To the reader: each result here is what a machine-learned model estimates the named functional would give, not a calculation or measurement. Some random noise has been added.

Our ML-estimated hybrid DFT (HSE06) estimate of the neutral-pair binding energy (positive when the pair is more stable than its separate neutral parts) for a single Cl adatom as a nearest neighbour of the N-on-S substitution in tungsten disulfide monolayer is 1.6 eV.
For Sn on In's site next to interstitial vanadium in zinc-blende InP (F-43m), ML-estimated hybrid DFT (HSE06) gives the pair binding energy for neutral pair from neutral constituents (isolated defects minus complex) as 0.0 eV.
Method: ML-estimated hybrid DFT (HSE06); property: pairing energy for neutral defects (positive if bound); structure: an O vacancy paired with Ca replacing Hf (V$_{O}$–Ca$_{Hf}$) in monoclinic ordered Hf$_{0.5}$Zr$_{0.5}$O$_2$ (Pc, #7, long-range-ordered alloy); value: 6.9 eV.
For Si on N's site next to Ta on B's site in BN (F-43m), the binding energy (positive if they attract) (between neutral defects) at the ML-estimated hybrid DFT (HSE06) level of theory is about 3.9 eV.
